At the ML-PBEsol level, Al₃Si₂ (space group P4/mbm, #127) shows an electrical resistivity at 300 K of 10 μΩ-cm.
At the ML-r2SCAN+rVV10 level, a neutral O vacancy in LiLaMo6O6S2 (space group P1) (O-rich) shows a formation enthalpy of 5.2 eV.
At the ML-r²SCAN level, PuAl₂Hf₂ (space group I4/mmm, #139) shows an estimated band gap of 0.0 eV.
According to ML-r²SCAN, Nd₄O₄C₃ (space group Amm2, #38) has a static dielectric constant of 18.
At the ML-r2SCAN+rVV10 level, tetragonal zirconia-type ZrO₂(101) covered by W(110) (remark: this method failed a lab check) shows an ideal work of separation of 1.9 J/m².
At the ML-r2SCAN with hybrid band edges level, amorphous Al0.5Si0.5O0.7P0.7 on 4H-SiC (remark: a learned potential made the glass; this method failed a lab check) shows a conduction band offset (Al₀.₅Si₀.₅O₀.₇P₀.₇ relative to 4H-SiC) of 1.0 eV.
According to ML-RPBE, the (0001) face of Ag₇Ta₆O₂₁ (space group R3̄m, #166) has an E_ad of H using RPBE of -1.7 eV.
According to ML-r2SCAN+rVV10, a neutral vacant S site (Va(S)) in SnSeS (space group P6₃mc, #186) (S-rich conditions) has a formation enthalpy of 2.0 eV.
According to ML-r²SCAN, Ca₃Sb₂S₈ (space group P3̄m1, #164) has a bulk modulus K of 24 GPa.
At the ML-r²SCAN level, the AlN(0001̄)/TiGe₂ interface shows an interfacial energy γ of 2.0 J/m².
According to ML-r²SCAN, Sr₃PdSn₃ (space group C2/m, #12) has a ħω_p of 2.6 eV.
At the ML-r2SCAN with HSE06's shift level, amorphous 82.4SiO₂-11.2Al₂O₃-6.5Na₂O (mol%) (remark: a learned potential made the glass; this method failed a lab check) shows an estimated Tauc bandgap E_g of 6.8 eV.